Estimated by a model fitted to DFT

According to surrogate r²SCAN+rVV10, cubic TaN(100) grown on spinel ZnAl2S4(100) (remark: this method failed a lab check: work of separation) has a work of interfacial separation of 1.18 J/m².